According to ML-r2SCAN with HSE06's shift, amorphous Fe49Hf40Mo11 oxide (remark: a learned potential made the glass; this method failed a lab check) has a predicted band gap energy by the Tauc method of 3.88 eV. At the ML-r2SCAN with HSE06's shift level, a-HfO₂-Ta₂O₅-SiO₂ (molar ratio 76.9:9.9:13.2) (remark: a learned potential made the glass; this method failed a lab check) shows a predicted band gap energy by the Tauc method of 5.09 eV. At the ML-r2SCAN with HSE06's shift level, a-In₂O₃-Y₂O₃-La₂O₃ (24 mol% Y₂O₃ and 22 mol% La₂O₃, balance In₂O₃) (remark: a learned potential made the glass; this method failed a lab check) shows a predicted band gap energy by the Tauc method of 3.22 eV. According to ML-r2SCAN with HSE06's shift, amorphous In58Sb15Se27 (remark: a learned potential made the glass; this method failed a lab check) has a predicted band gap energy by the Tauc method of 0.29 eV.